## H14C17O4 (space group P-1)
ML-HSE06 hybrid DFT results
modulus of elasticity in shear: 5.3 GPa

## amorphous Ge17Si12As23Te40Se8
ML-r2SCAN+D3 results
remark: a learned potential made the glass
ΔE_form: 0.04 eV per atom

## Sm4PdO7 (space group P-1)
ML-r2SCANh results
static dielectric constant ε0: 18.2

## SrTc deposited on a-SiO2
ML-r2SCAN meta-GGA results
remark: a learned potential made the glass
work per unit area to separate the interface without relaxation: 2.36 J/m2

## MgNi3 (space group Pm-3m), Ni–Mg antisite pair, charge: 0
ML-r2SCAN meta-GGA results
defect formation energy E_form of a closely spaced antisite pair: 0.57 eV

## copper aluminum diselenide (101) grown on gallium phosphate (0001)
ML-r2SCAN+rVV10 with HSE06 band edges results
valence band offset (CuAlSe2 relative to GaPO4): 3.57 eV

## CaHf4(PO4)6 (space group R-3), neutral vacant P site (Va_P), P-rich
ML-r2SCAN meta-GGA results
E_f: 13.32 eV

## TaPd2 on ZnS(110)
ML-r2SCAN meta-GGA results
interfacial energy per unit area (γ_int): 1.09 J/m2